SrS(100)/AgInTe$_2$(001) interface by ML-r2SCAN+rVV10 with HSE06 band edges -> valence band lineup (SrS measured from AgInTe$_2$) -0.72 eV
CsCaH$_2$F (space group P4/mmm, #123) by ML-r²SCAN -> enthalpy of formation -1.56 eV atom⁻¹